Machine-learning estimates, not calculations

{"compound": "Sb(0001) on Li2O(111) (antifluorite structure)", "method": "ML-estimated r2SCAN+rVV10", "remark": "this method failed a lab check: a work of adhesion's change between two substrates", "work of separation (WoS) [J/m²]": 0.29}